A fitted model's guesses for known or invented materials (not first-principles results):

crystal & symmetry & system & functional & remark & result \\
\hline
CoRh2Pd & I-4m2 & - & ML-r2SCAN & - & E_f 0.08 eV/atom \\
monolayer GeS on TaSe2 & - & - & ML-r²SCAN+rVV10 & - & unrelaxed work of separation W_sep 0.33 J/m^2 \\
SiHg2GeP4 & I-42d & at a temperature of 300 K & ML-r2SCAN & - & κ_lat without phonon-isotope scattering 2.18 W/m-K \\
AlAs1−xPx (x = 0.125)/ZnSe heterojunction (substrate: GaAs0.75P0.25(001)) & - & - & ML-HSE06 + spin-orbit coupling & this method failed a lab check & conduction band step from the first layer to the second layer -0.02 eV \\